Estimated by a model fitted to DFT

{"compound": "Pt₃Si(111̄)/ThNi₂(101̄0) interface", "method": "estimated r2SCAN+rVV10", "work of separation [J/m²]": 4}
{"compound": "Li(100)/cubic ZnS(100) interface", "method": "estimated r2SCAN+rVV10", "remark": "this method failed a lab check: work of separation", "work of separation [J/m²]": 1.7}
{"compound": "IrSi(010)/TaC(100) interface", "method": "estimated r2SCAN+rVV10", "work of separation [J/m²]": 2.5}
{"compound": "P-6m2 WC(10-10) on P63/mmc Al5C3N(0001)", "method": "estimated r2SCAN+rVV10", "remark": "this method failed a lab check: work of separation", "work of separation [J/m²]": 1.5}
{"compound": "Fd-3m Si(110) on I4/mmm Ba2SnO4(001)", "method": "estimated r2SCAN+rVV10", "work of separation [J/m²]": 1.1}
{"compound": "Fm-3m Ir(110) on P63/mmc Zr(10-10)", "method": "estimated r2SCAN+rVV10", "work of separation [J/m²]": 6.4}
{"compound": "Pt(100)/HgCdTe₂(001) [zincblende (100)] interface", "method": "estimated r2SCAN+rVV10", "remark": "this method failed a lab check: work of separation", "work of separation [J/m²]": 2.1}
{"compound": "Im-3m Nb(100) on P-31c Ti6O(10-10)", "method": "estimated r2SCAN+rVV10", "work of separation [J/m²]": 4}